crystal	theory	interfacial energy γ [J/m2]
LaPd5/Si(111)	ML-DFT-r2SCAN	-1.23
Cu2Sb/diamond(100)	ML-DFT-r2SCAN	4.26
Zr2Pd/SiGe(100)	ML-DFT-r2SCAN	-0.52
Re/3C-SiC(110)	ML-DFT-r2SCAN	2.48